Surrogate-model predictions

We ran estimated r²SCAN+rVV10 on a MgAu (100)/TiSi (110) junction and found that its interfacial work of separation is 2.16 J m⁻².